Approximate values from a learned model for possibly hypothetical materials.

ML-r2SCAN+rVV10 with HSE06 band edges run on cubic GeTe (110)/LiRhO₂ (101̄4) finished: valence offset (film less substrate) = 1.27 eV
ML-r2SCAN+rVV10 with HSE06 band edges run on BaNiF₆ (101̄0)/Bi₂Se₃ (0001) finished: valence offset (film less substrate) = -3.68 eV
ML-r2SCAN+rVV10 with HSE06 band edges run on SrCaSi (001)/Li₂O (111) finished: valence offset (film less substrate) = 3.74 eV
ML-r2SCAN+rVV10 with HSE06 band edges run on Sb₂Se₃ (101)/SnO₂ (101) finished: valence offset (film less substrate) = 2.36 eV
ML-r2SCAN+rVV10 with HSE06 band edges run on orthorhombic CaSnO₃ (100)/AgCoO₂ (101̄0) finished: valence offset (film less substrate) = -1.79 eV
ML-r2SCAN+rVV10 with HSE06 band edges run on MgGeO₃ (110)/RuTe₂ (100) finished: valence offset (film less substrate) = -2.40 eV
ML-r2SCAN+rVV10 with HSE06 band edges run on SrTe (100)/Ta₃N₅ (001) finished: valence offset (film less substrate) = 0.84 eV
ML-r2SCAN+rVV10 with HSE06 band edges run on R-3m BaNiF6(10-10) on Fd-3m Lu2Ti2O7(100) finished: valence offset (film less substrate) = -2.62 eV
ML-r2SCAN+rVV10 with HSE06 band edges run on MgSiN₂ (010)/YCuO₂ (112̄0) finished: valence offset (film less substrate) = -0.27 eV
ML-r2SCAN+rVV10 with HSE06 band edges run on P42/mnm MgF2(101) on Fd-3m Ge(100), fit 2 finished: valence offset (film less substrate) = -6.35 eV
ML-r2SCAN+rVV10 with HSE06 band edges run on AlP (110)/RbN₃ (100) finished: valence offset (film less substrate) = 2.16 eV
ML-r2SCAN+rVV10 with HSE06 band edges run on MoSe₂ (0001)/SrSb₂O₆ (101̄2) finished: valence offset (film less substrate) = 3.07 eV
ML-r2SCAN+rVV10 with HSE06 band edges run on AlInAs₂ (112) [zincblende (110)]/AgYTe₂ (001), coincidence cell 2 finished: valence offset (film less substrate) = -0.06 eV
ML-r2SCAN+rVV10 with HSE06 band edges run on BAs (100)/SiC (100) (F4̄3m) finished: valence offset (film less substrate) = 1.70 eV
ML-r2SCAN+rVV10 with HSE06 band edges run on MgCl₂ (0001)/PrNbO₄ (110) (remark: 4f levels left out) finished: valence offset (film less substrate) = -3.09 eV
ML-r2SCAN+rVV10 with HSE06 band edges run on CaSnF₆ (011̄2)/t-HfO₂ (001) finished: valence offset (film less substrate) = -2.75 eV